Machine-learning estimates, not calculations

Calculations on trigonal IrGe₄ (101̄1) on a monoclinic Ni₃Sn₄ (001) substrate with ML-predicted r²SCAN+rVV10 yield an interfacial work of separation of 1.66 J/m².
With ML-predicted r²SCAN+rVV10, we obtain for Sc(0001) on TaC(110) (rock salt structure) (remark: this method has passed no lab check, and failed one on pairs that react) an interfacial work of separation of 5.03 J/m².
With ML-predicted r²SCAN+rVV10, we obtain for tetragonal NbAs (101) on a hexagonal WN (101̄0) substrate an interfacial work of separation of 1.78 J/m².
Calculations on tetragonal SnO₂ (100) on a cubic CoAl₂O₄ (110) substrate with ML-predicted r²SCAN+rVV10 yield an interfacial work of separation of 2.32 J/m².
Calculations on δ-Ni₂Si (100) on an α-Ti₂Se (100) substrate with ML-predicted r²SCAN+rVV10 yield an interfacial work of separation of 3.71 J/m².
With ML-predicted r²SCAN+rVV10, we obtain for fcc Pb (100) on an orthorhombic Nb₂B₃ (010) substrate an interfacial work of separation of 2.44 J/m².
With ML-predicted r²SCAN+rVV10, we obtain for hexagonal Ta₄AlC₃ (0001) on a tetragonal BaS₃ (101) substrate (remark: this method failed a lab check: work of separation) an interfacial work of separation of 2.3 J/m².
Calculations on tetragonal InBi (102) on a cubic C (110) substrate with ML-predicted r²SCAN+rVV10 (remark: this method failed a lab check: work of separation) yield an interfacial work of separation of 1.56 J/m².